Task: estimate the ML-r2SCAN+rVV10 with HSE06 band edges result for Ca₂SnO₄(010) (Pbam) with a PdTe(101̄0) (P6₃/mmc) overlayer (remark: this method failed a lab check).
Answer: electron barrier 1.5 eV

Q: What does ML-r2SCAN+rVV10 with HSE06 band edges give for Sr₃Nb₂O₈(011̄2) (R3̄m) with a Mo₃B₂(100) (P4/mbm) overlayer, lattice match 2 (remark: this method failed a lab check)?
A: The electron barrier is 1.8 eV.

Task: estimate the ML-r2SCAN+rVV10 with HSE06 band edges result for Fd-3m LaRu2(100) on Cm InGa3N4(010) [wurtzite (11-20)] (remark: this method failed a lab check).
Answer: electron barrier 0.5 eV

Task: estimate the ML-r2SCAN+rVV10 with HSE06 band edges result for BaBr₂(001) (Pnma) with a ScPt₃(100) (Pm3̄m) overlayer (remark: this method failed a lab check).
Answer: electron barrier 2.1 eV

Task: estimate the ML-r2SCAN+rVV10 with HSE06 band edges result for GeSe(100) (Pnma) with a ZrAl₃(001) (I4/mmm) overlayer (remark: this method failed a lab check).
Answer: electron barrier 0.5 eV

Task: estimate the ML-r2SCAN+rVV10 with HSE06 band edges result for PrScO₃(100) (Pnma) with an YSi₂(101̄0) (P6/mmm) overlayer, lattice match 2 (remark: this method failed a lab check; 4f levels left out).
Answer: electron barrier 2.0 eV

Task: estimate the ML-r2SCAN+rVV10 with HSE06 band edges result for In₂Si₂O₇(010) (C2/m) with a TaB(001) (Cmcm) overlayer (remark: this method failed a lab check).
Answer: electron barrier 0.7 eV

Q: What does ML-r2SCAN+rVV10 with HSE06 band edges give for Ba₄Ta₂O₉(0001) (P6₃/m) with a PtSi(100) (Pnma) overlayer (remark: this method failed a lab check)?
A: The electron barrier is 3.4 eV.

Q: What does ML-r2SCAN+rVV10 with HSE06 band edges give for P63/mmc Mo2GaC(0001) on Fm-3m PbSe(111) (remark: this method failed a lab check)?
A: The electron barrier is -0.5 eV.

Q: What does ML-r2SCAN+rVV10 with HSE06 band edges give for P63/mmc Zr(10-10) on Fm-3m SrS(100) (remark: this method failed a lab check)?
A: The electron barrier is 0.3 eV.

Q: What does ML-r2SCAN+rVV10 with HSE06 band edges give for MoO₃(100) (Pnma) with a Ti₅Te₄(110) (I4/m) overlayer (remark: this method failed a lab check)?
A: The electron barrier is 0.3 eV.

Q: What does ML-r2SCAN+rVV10 with HSE06 band edges give for LiH(100) (Fm3̄m) with a LaCu₂(0001) (P6/mmm) overlayer (remark: this method failed a lab check)?
A: The electron barrier is 1.4 eV.

Q: What does ML-r2SCAN+rVV10 with HSE06 band edges give for Fm-3m Pd(100) on R-3m B6As(10-11) (remark: this method failed a lab check)?
A: The electron barrier is 1.8 eV.

Task: estimate the ML-r2SCAN+rVV10 with HSE06 band edges result for Pa-3 CoS2(100) on Ibam SiS2(010) (remark: this method failed a lab check).
Answer: electron barrier 1.4 eV

Q: What does ML-r2SCAN+rVV10 with HSE06 band edges give for ZnV₂O₆(001) (C2/m) with a MoTe₂(001) (P2₁/m) overlayer (remark: this method failed a lab check)?
A: The electron barrier is 1.1 eV.

Q: What does ML-r2SCAN+rVV10 with HSE06 band edges give for Sb₂S₃(100) (Pnma) with a TiN(100) (Fm3̄m) overlayer (remark: this method failed a lab check)?
A: The electron barrier is 0.1 eV.

Task: estimate the ML-r2SCAN+rVV10 with HSE06 band edges result for CaI₂(0001) (P3̄m1) with an Ir(110) (Fm3̄m) overlayer (remark: this method failed a lab check).
Answer: electron barrier 1.5 eV

Q: What does ML-r2SCAN+rVV10 with HSE06 band edges give for SrO(100) (Fm3̄m) with a Gd₂BiO₂(101) (I4/mmm) overlayer (remark: this method failed a lab check; 4f levels left out)?
A: The electron barrier is 1.7 eV.

Task: estimate the ML-r2SCAN+rVV10 with HSE06 band edges result for BaO(100) (Fm3̄m) with an Au(111) (Fm3̄m) overlayer, lattice match 2 (remark: this method failed a lab check).
Answer: electron barrier 2.4 eV

Task: estimate the ML-r2SCAN+rVV10 with HSE06 band edges result for Ca₄Sb₂O(001) (I4/mmm) with a Nb₃Se₄(112̄0) (P6₃/m) overlayer (remark: this method failed a lab check).
Answer: electron barrier 1.1 eV

Task: estimate the ML-r2SCAN+rVV10 with HSE06 band edges result for Bi₂Te₂Se(0001) (R3̄m) with a HoTl(110) (Pm3̄m) overlayer (remark: this method failed a lab check; 4f levels left out).
Answer: electron barrier -0.8 eV

Q: What does ML-r2SCAN+rVV10 with HSE06 band edges give for AlN(112̄0) (P6₃mc) with an YCo₅(0001) (P6/mmm) overlayer (remark: this method failed a lab check)?
A: The electron barrier is 2.9 eV.

Q: What does ML-r2SCAN+rVV10 with HSE06 band edges give for Sb₂S₃(100) (Pnma) with a PrB₆(111) (Pm3̄m) overlayer (remark: this method failed a lab check; 4f levels left out)?
A: The electron barrier is 0.3 eV.

Task: estimate the ML-r2SCAN+rVV10 with HSE06 band edges result for La₂O₂Te(103) (I4/mmm) with a ScGe₂(021) (Cmcm) overlayer (remark: this method failed a lab check).
Answer: electron barrier 1.7 eV